Estimates from a network trained on simulations for possibly hypothetical materials

1. Sr₂Ti₆O₁₃(101̄) surface in C2/m, from the bulk band edges: ML-r2SCAN+U conduction band minimum below the vacuum level 2.8 eV
2. PbTl₂Cl₈ in C2/m: ML-hybrid DFT (HSE06) estimated smallest direct gap including spin–orbit coupling (SOC) 3.1 eV
3. Mg₂GeN₂ in Cmce: ML-DFT (r2SCAN) imaginary part of the dielectric constant due to interband transitions at 0.5 eV 5
4. film of cubic potassium nickel trifluoride (100) on orthorhombic bismuth metasilicate (100): ML-r2SCAN+rVV10 shortest nearest-neighbor distance across the interface 2.0 Å